At the ML-r2SCAN level, Ni<sub>3</sub>MoS<sub>4</sub> (#215) shows a reflection dip wavelength λ<sub>dip</sub> of 550 nm.
At the ML-r2SCAN level, IrPtGe (#216) shows a reflection dip wavelength λ<sub>dip</sub> of 476 nm.
According to ML-r2SCAN, Ca2MnRh3 (R-3m) has a reflection dip wavelength λ<sub>dip</sub> of 476 nm.
According to ML-r2SCAN, Y<sub>4</sub>Sc<sub>2</sub>N<sub>5</sub>O (#225) has a reflection dip wavelength λ<sub>dip</sub> of 695 nm.
At the ML-r2SCAN level, YNiGe<sub>2</sub>Au<sub>2</sub> (#8) shows a reflection dip wavelength λ<sub>dip</sub> of 516 nm.
According to ML-r2SCAN, Mg<sub>3</sub>Au<sub>2</sub>Zn<sub>2</sub> (#65) has a reflection dip wavelength λ<sub>dip</sub> of 596 nm.
According to ML-r2SCAN, Sc<sub>2</sub>MnAlN (#123) has a reflection dip wavelength λ<sub>dip</sub> of 578 nm.
At the ML-r2SCAN level, Ba<sub>4</sub>Pt<sub>2</sub>Ag (#166) shows a reflection dip wavelength λ<sub>dip</sub> of 543 nm.
According to ML-r2SCAN, Hf<sub>2</sub>Al<sub>3</sub>Br<sub>2</sub> (#12) has a reflection dip wavelength λ<sub>dip</sub> of 514 nm.
According to ML-r2SCAN, TaGe<sub>2</sub>Cu (#139) has a reflection dip wavelength λ<sub>dip</sub> of 484 nm.
According to ML-r2SCAN, Y2ScPtLi2In3 (Amm2) has a reflection dip wavelength λ<sub>dip</sub> of 435 nm.
At the ML-r2SCAN level, Ba<sub>3</sub>Pr<sub>2</sub>Al<sub>7</sub> (#166) shows a reflection dip wavelength λ<sub>dip</sub> of 522 nm.
According to ML-r2SCAN, Ba2Pd2In (P4/mbm) has a reflection dip wavelength λ<sub>dip</sub> of 476 nm.
According to ML-r2SCAN, Nd<sub>2</sub>Hf<sub>5</sub>Zr<sub>12</sub>PbC<sub>12</sub> (#65) has a reflection dip wavelength λ<sub>dip</sub> of 528 nm.
At the ML-r2SCAN level, Zr<sub>2</sub>Pd<sub>2</sub>CuAuIn<sub>2</sub> (#115) shows a reflection dip wavelength λ<sub>dip</sub> of 492 nm.
According to ML-r2SCAN, Li<sub>7</sub>F<sub>3</sub> (#11) has a reflection dip wavelength λ<sub>dip</sub> of 516 nm.
At the ML-r2SCAN level, Ti<sub>5</sub>VS<sub>10</sub> (#2) shows a reflection dip wavelength λ<sub>dip</sub> of 460 nm.
According to ML-r2SCAN, Mo<sub>6</sub>Fe<sub>6</sub>O (#227) has a reflection dip wavelength λ<sub>dip</sub> of 463 nm.
According to ML-r2SCAN, LaMgCo<sub>2</sub>As<sub>4</sub> (#99) has a reflection dip wavelength λ<sub>dip</sub> of 459 nm.
At the ML-r2SCAN level, Cr<sub>2</sub>CP (#194) shows a reflection dip wavelength λ<sub>dip</sub> of 433 nm.
At the ML-r2SCAN level, Sr3In6Ge2CS (P-3m1) shows a reflection dip wavelength λ<sub>dip</sub> of 513 nm.
At the ML-r2SCAN level, ordered Sr<sub>0.5</sub>Ca<sub>5.5</sub>AlCd<sub>2</sub>Au<sub>2</sub> (#194) shows a reflection dip wavelength λ<sub>dip</sub> of 516 nm.
According to ML-r²SCAN+rVV10, RhCu2AlTe4 (I-42m) has a reflection dip wavelength λ<sub>dip</sub> of 546 nm.
According to ML-r2SCAN, Mg<sub>3</sub>Si<sub>2</sub>In<sub>3</sub>Ge (#189) has a reflection dip wavelength λ<sub>dip</sub> of 574 nm.
At the ML-r2SCAN level, Y<sub>11</sub>In<sub>12</sub>Co<sub>4</sub>Ge<sub>10</sub> (#11) shows a reflection dip wavelength λ<sub>dip</sub> of 517 nm.
At the ML-r2SCAN level, ZrPtCuIn (#216) shows a reflection dip wavelength λ<sub>dip</sub> of 485 nm.
At the ML-r2SCAN level, ZrMn<sub>4</sub>Ni<sub>15</sub> (#123) shows a reflection dip wavelength λ<sub>dip</sub> of 659 nm.
According to ML-r2SCAN, ScNbC2 (P63/mmc) has a reflection dip wavelength λ<sub>dip</sub> of 446 nm.
At the ML-r2SCAN level, LaYTi<sub>2</sub>Mn<sub>2</sub>Al<sub>2</sub> (#99) shows a reflection dip wavelength λ<sub>dip</sub> of 482 nm.
According to ML-r2SCAN, Ca<sub>5</sub>Mg<sub>3</sub>Zn<sub>8</sub>Cu<sub>12</sub> (#164) has a reflection dip wavelength λ<sub>dip</sub> of 437 nm.
At the ML-r2SCAN level, Ta<sub>11</sub>V<sub>4</sub> (#136) shows a reflection dip wavelength λ<sub>dip</sub> of 501 nm.
According to ML-r2SCAN, Y<sub>4</sub>Pd<sub>15</sub>In (#123) has a reflection dip wavelength λ<sub>dip</sub> of 746 nm.